Learned estimates of DFT results for possibly hypothetical materials (not calculations):

ML-r2SCAN+SOC run on monoclinic Sr2NiSnTe2O2 (P21/c) finished: k-linear conduction-band spin-splitting coefficient = 0.0000 eV Å